Estimated by a model fitted to DFT

beta-Ga2O3 (C2/m), In on Ga's site next to Mo on Ga's site by ML-predicted HSE06 -> binding energy (positive if they attract) (In_Ga(0) + Mo_Ga(0) → In_Ga–Mo_Ga(0)) 0 eV
4H-SiC, N interstitial as a nearest neighbour of In occupying one C site by ML-predicted HSE06 -> complex binding energy for total charge -1 0.23 eV
wurtzite GaN (P63mc), Cl_N-Si_N complex by ML-estimated HSE06 -> association energy for Cl_N(+2) + Si_N(-1) → Cl_N–Si_N(+1) 0.95 eV
α-Al2O3, Mn interstitial beside a F atom occupying an O site by ML-HSE06 -> equilibrium binding energy at the valence band's top -1.37 eV